Machine-learning estimates, not calculations

We ran surrogate HSE06 on tin substituting for gallium next to an extra, interstitial chromium atom in In0.5Ga0.5As, with In and Ga in alternate (001) planes (the real alloy is mostly random) and found that its binding energy of the pair in charge state 0 is -0.18 eV.
When Sr on the Sc sublattice directly beside a single Fe atom replacing Sc in cubic Sc2O3 is calculated with surrogate HSE06 (remark: shallow levels aren't counted), the transition level for -2/-3 relative to the VBM is 5.7 eV.
When Al on interstitial sites carrying total charge 0 in GaAs (zinc-blende) is calculated with ML-estimated r2SCAN, the diffusion barrier is 1.21 eV.
When Ag on Zn's site next to interstitial H in crystalline InGaZnO4, with Ga and Zn ordered in rows is calculated with ML-estimated HSE06, the binding energy for E_F pinned at the conduction band's bottom is 0.77 eV.